Compound & Space group & System & Functional & Result \\
\hline
orthorhombic YPd$_2$Al$_5$ & Immm, No. 71 & - & ML-DFT-r2SCAN & plasma energy 5.2 eV \\
tetragonal BiK$_2$ReO$_6$ & I4/m, No. 87 & calculated at 300 K & ML-DFT-r2SCAN & phonon thermal conductivity of the isotopically pure crystal 1.1 W m⁻¹ K⁻¹ \\